Machine-learning estimates, not calculations

formula & functional & work of separation [J/m²] \\
\hline
I-43d Cu15Si4 (110) on top of P63/mmc Hf (10-10) & ML-predicted r²SCAN+rVV10 & 3.9 \\
P4/mmm MnGa(001) on Pnma PtSi(101) & ML-predicted r²SCAN+rVV10 & 3.5 \\
Fm-3m Ir (111) on top of P63/mmc Zr (0001) & ML-predicted r²SCAN+rVV10 & 5.9 \\
Pm-3m YPd3 (111) on top of P63/mmc Co (0001) & ML-predicted r²SCAN+rVV10 & 3.1 \\